These calculated values have been blurred a little, so none is exact.

With the approximate r²SCAN functional, the (0/−) acceptor level above the valence band for O_{i}-Sc_{Si} in 4H-silicon carbide works out to about 0.64 eV.
We report the approximate r²SCAN (2+/+) double donor level above the valence band for Be_{i}-Sc_{Ga} in wurtzite gallium nitride (P6_3mc) (remark: at or just beyond a band edge in HSE06) as 2.5 eV.
Estimated energy difference, bulk interstitial in InP minus principal interface site for an interstitial hydrogen atom at the interface of In0.5Ga0.5As grown on (001)-oriented InP (incorporated dose: 1.43x10^14 at/cm2) (approximate HSE06): 0.00 eV.
When O_{i}-Sc_{Si} in 4H-silicon carbide (remark: at or just beyond a band edge in HSE06) is treated with approximate HSE06, the (2+/+) double donor level above the valence band is 0.37 eV.
With approximate r²SCAN, the highest saddle-point energy for solute jumps for migration of the Pd_{Pt}–Va_{Pt} pair in fcc platinum is about 1.1 eV.
The approximate r²SCAN (VASP, relaxed, k points: 4) functional places the ΔE_seg (bulk reference) for B for Si in plane 5 (site 2, with 4 Si as neighbours) at a contact of amorphous Ti0.50Si0.50 on Si, sample 20 at -0.33 eV.
With exchange and correlation described by approximate r²SCAN, the per-defect segregation energy for a 3-fold supercell of the Σ11(113) copper grain boundary with carbon segregated to interstices 1 and 3 is -0.80 eV.
For Si-site vanadium complexed with Si-site Ga in 4H-silicon carbide (P6_3mc), the binding energy of the complex for n-type limit, EF = Ec (> 0 is attractive) expected from approximate HSE06 is about -0.42 eV.
For the (+/0) donor level above the valence band of La on Ca's site next to a vacancy of Ca in CaF2 (Fm-3m) (remark: the host may rearrange around La_Ca–v_Ca(+1)), approximate r²SCAN yields about 0.2 eV.
Note on Pm-3n Mo3Si(100) on Im-3m Mo(100): work of interfacial separation with approximate r²SCAN+rVV10 is 4.86 J m-2.
Entry for Ta_{Hf}-N_{O} in orthorhombic hafnium oxide (HfO2) (Pca2_1): approximate HSE06 metastable (5+/4+) transition level below the conduction band = 5.7 eV.
